Every entry in this file is a machine-learned estimate of what the listed functional would return, not a calculated or measured result. Some random noise has been added.

We report the ML-HSE06 interstitial detachment energy (cost of moving the added interstitial far from the cluster, all species neutral) for a vacancy decorated with three S on adjacent substitutional sites in silicon with interstitial Au attached as about 3.02 eV.
This section concerns Ru(0001) deposited over Cl at 4.6 atoms per nm² on HfO2(-111) (baddeleyite structure) (remark: this method failed a lab check: a work of adhesion's change between two substrates), whose work of separation in ML-r2SCAN+rVV10 is 0.4 J/m².
For reference, the ML-HSE06 binding energy (cost of moving the two defects far apart, all species neutral) for bulk 2H-MoS2 containing the Cr_i defect and a single vanadium atom replacing Mo as nearest neighbours is 1.2 eV.
ML-HSE06 puts the neutral-pair binding energy (positive when the pair is more stable than its separate neutral parts) for the S interstitial and Na at a site normally held by Si in adjacent positions in the Si (Fd-3m) lattice at 3.1 eV.
For Nb-ended NbB2(0001) (aluminium diboride structure) covered first with 1.29 ML of C and then with Pb(111) (remark: this method has passed no lab check, and failed one on pairs that react), we find the ML-r2SCAN+rVV10 relaxed interfacial work of separation to be 1.4 J/m².
Q: What is the ML-r2SCAN dopant segregation energy (positive if the dopant prefers the semiconductor interior to every interface site) for the ScGe (CrB type)/Ge(001) interface with substitutional C (remark: an idealized interface)? A: -1.20 eV.
Note that the ML-HSE06 pair binding energy (neutral charge states, negative if unbound) for Ag occupying one Si site and a single Cl atom replacing Si on neighbouring sites in Si (Fd-3m) is about 2.8 eV.
ML-HSE06 puts the binding energy (neutral pair relative to its separate neutral parts, positive if bound) for the Hf_i defect paired with an extra F atom between lattice sites at nearest-neighbour distance in hafnon, HfSiO4 at 6.7 eV.
For the Ir(111)/CaWO4(001) (scheelite structure) stack with 9.8e14 Cl atoms per square centimetre between the layers (remark: not checked against measurements), the ML-r2SCAN relaxed work of separation is 0.17 J/m².
The predicted neutral binding energy (referenced to the two isolated neutral defects, positive if pairing is favoured) for Cd on the Si sublattice and the Ru_Ge substitutional defect in adjacent positions in the SiGe (F-43m) lattice, using ML-HSE06, is about 0.29 eV.
In the case of substitutional C where LaGe meets Si(001) (remark: an idealized interface), the segregation energy (best interface site versus semiconductor bulk, negative values favour pile-up) from ML-r2SCAN is -0.4 eV.
Note on one Ni atom in place of a host Ge atom and substitutional Ba on the Ge site in adjacent positions in the SiGe, ordered as zinc blende (the real alloy is random) lattice (remark: all defects neutral): binding energy with ML-HSE06 is 0.93 eV.
The value we adopt for the ML-r2SCAN interfacial dopant segregation energy of an interstitial Zr atom at the buried interface of Nb3In (relaxed from COD 1538629)-covered Si(111) (remark: an idealized interface) is -2.84 eV.
For Cr at an interstitial site at the Si(001) face beneath a layer of Au (remark: an idealized interface), the minimum segregation energy (interface minus semiconductor interior, at the most favourable site) at the ML-r2SCAN level of theory is -0.68 eV.
